Machine-learning estimates for known or invented materials.

H18C11SN4O8 [P21] by ML-r²SCAN+rVV10 -> estimated band gap 3.32 eV